# Learned estimates of DFT results for possibly hypothetical materials (not first-principles results)

Within ML-r2SCAN+rVV10, KInSe2 (Cm) is found to have an incompressibility of 25.3 GPa.